ML estimates for possibly hypothetical materials

## NaSbS2 (space group P-1)
ML-r²SCAN results
electronic contribution to the dielectric constant from r2SCAN: 6.72

## TlCrGeSeS3 (space group P-1)
ML-r²SCAN results
electronic contribution to the dielectric constant from r2SCAN: 7.44

## Rb4Ru2OF10 (space group I4/mmm)
ML-r²SCAN and r²SCAN+rVV10 results
optical dielectric constant: 2.97

## InGeSiP (space group I2_12_12_1)
ML-r²SCAN results
electronic contribution to the dielectric constant from r2SCAN: 12.8